Machine-learning estimates, not calculations

Within ML-predicted r2SCAN, the Hf interstitial with charge +1 in zinc-blende CdTe is found to have a diffusion barrier of 1.29 eV. Interstitial S diffusion in SnO2 (P42/mnm) (rutile, charge 0) was studied in ML-estimated r2SCAN, where its kinetic barrier to long-range diffusion equals 0.75 eV. Within ML-r2SCAN, P migration by the vacancy mechanism in In2O3 (Ia-3) (bixbyite, on In's site, paired with a vacancy of In, charge -3) is found to have a long-range migration barrier of 2.35 eV. The Ge interstitial carrying total charge +2 in orthorhombic YF3 was studied in estimated HSE06, where its migration barrier equals 1.35 eV. Within surrogate r2SCAN, vacancy-mediated Re_B (V_B partner), q = -1 in BN (F-43m) (zinc-blende) is found to have an energy barrier for diffusion (excluding formation) of 3.96 eV. Within surrogate HSE06, O_i(-2) in 3C-SiC is found to have a kinetic barrier to long-range diffusion of 2.99 eV. Within surrogate r2SCAN, substitutional Pd on the Zr sublattice diffusing with a Zr vacancy in rock-salt ZrN is found to have a migration barrier of 3.02 eV. Within ML-predicted r2SCAN, mobile interstitial Sb with charge +1 in GaP (F-43m) (zinc-blende) is found to have a migration enthalpy of 0.92 eV. Ru on interstitial sites with charge 0 in TiO2 (rutile) was studied in ML-estimated r2SCAN, where its migration barrier equals 1.44 eV. Ca migration by the vacancy mechanism in BAs (F-43m) (zinc-blende, on B's site, paired with a vacancy of B, charge -4) was studied in ML-estimated r2SCAN, where its kinetic barrier to long-range diffusion equals 3.77 eV. P(O) diffusing via V(O) with charge -1 in θ-Al2O3 was studied in ML-predicted r2SCAN, where its long-range migration barrier equals 4.37 eV. Within ML-estimated r2SCAN, Sn(i) [+2] in cuprite Cu2O is found to have an activation energy for migration of 0.72 eV. Ti migration by the vacancy mechanism in Ge (Fd-3m) (diamond-cubic, on Ge's site, paired with a vacancy of Ge, charge 0) was studied in ML-predicted HSE06, where its diffusion barrier equals 1.5 eV. Mobile interstitial S in charge state +1 in α-quartz SiO2 was studied in surrogate r2SCAN, where its hopping barrier for long-range diffusion equals 0.84 eV. The +2 state of Ge in interstitial configuration in wurtzite AlN was studied in estimated r2SCAN, where its migration barrier equals 0.99 eV. Within ML-HSE06, Sc migration by the interstitial mechanism in InGaAs2 (P-4m2) (ordered zinc-blende, charge +1) is found to have a hopping barrier for long-range diffusion of 1.09 eV. Interstitial P with charge 0 in Si3N4 (β-phase) was studied in estimated r2SCAN, where its hopping barrier for long-range diffusion equals 0.6 eV. Within ML-predicted r2SCAN, interstitial Ru with charge 0 in zinc-blende ZnS is found to have an activation energy for migration of 1 eV. Within estimated r2SCAN, Cr migration by the interstitial mechanism in SnO (P4/nmm) (tetragonal, charge +3) is found to have a migration barrier of 1.05 eV. Within surrogate r2SCAN, Fe(i) [+3] in MgO (rock-salt) is found to have a long-range migration barrier of 0.84 eV. Within surrogate r2SCAN, substitutional F on the O sublattice diffusing with a O vacancy in the +3 charge state in wurtzite BeO is found to have a migration barrier of 1.84 eV. The -3 state of Ta(Zr) diffusing via V(Zr) in ZrO2 (P42/nmc) (tetragonal) was studied in ML-estimated r2SCAN, where its activation energy for migration equals 3.45 eV. Within surrogate r2SCAN, Ca_Co bound to a nearest-neighbour Co vacancy in fluorite-type CoSi2 is found to have an activation energy for migration of 2.68 eV. F_i in bcc Ta was studied in surrogate r2SCAN, where its migration energy equals 0.62 eV. Ti(i) with charge +3 in InP (F-43m) (zinc-blende) was studied in ML-predicted r2SCAN, where its long-range migration barrier equals 1.6 eV. Within ML-r2SCAN, diffusing F interstitials with charge -1 in bixbyite Sc2O3 is found to have a kinetic barrier to long-range diffusion of 1.6 eV. Within ML-estimated r2SCAN, Pd_i [+2] in zircon, ZrSiO4 is found to have a migration barrier of 0.84 eV. Within estimated HSE06, He interstitial with charge 0 in Ga2O3 (β-phase) is found to have a migration barrier of 0.55 eV. Zn_int^+3 in SrTiO3 (tetragonal) was studied in surrogate r2SCAN, where its migration enthalpy equals 1.4 eV. Be on the W site paired with a W vacancy in bcc W was studied in estimated r2SCAN, where its long-range migration barrier equals 1.77 eV. Within ML-HSE06, Pt interstitial in charge state +1 in ZnTe (zinc-blende) is found to have a migration energy of 0.41 eV. The Nb interstitial in charge state +1 in garnet Y3Al5O12 was studied in ML-estimated HSE06, where its hopping barrier for long-range diffusion equals 1.17 eV.